None of the values below was calculated or measured; each is a machine-learned estimate of what the named method would yield. Some random noise has been added.

Result for P occupying one Si site as a nearest neighbour of In occupying one Ge site in SiGe, ordered as zinc blende (the real alloy is random) (remark: all defects neutral), ML-predicted HSE06 level, defect-pair binding energy: 2.2 eV.
ML-predicted r2SCAN puts the dopant segregation energy (positive if the dopant prefers the semiconductor interior to every interface site) for the Mo3Ga (relaxed from COD 4003990)/Si(110) heterointerface hosting a single Ga atom replacing Si (remark: an idealized interface) at about -0.7 eV.
For a system consisting of the Zn interstitial located at the Si(001)/amorphous HfO2 boundary (remark: an idealized interface; a learned potential made the glass), the ML-predicted r2SCAN dopant segregation energy is -2.28 eV.
Our ML-predicted r2SCAN estimate of the segregation energy per atom (most stable interface position minus a position inside the semiconductor) for an interstitial Cu atom at an interface site in the Cu/Si(110) stack (remark: an idealized interface) is -1.34 eV.
Density functional theory with ML-predicted HSE06 puts the defect-pair binding energy (all species neutral, positive for attraction) for the nearest-neighbour configuration of the Nb-on-Sr substitution and the Al_i defect in SrTiO3 at 2.5 eV.
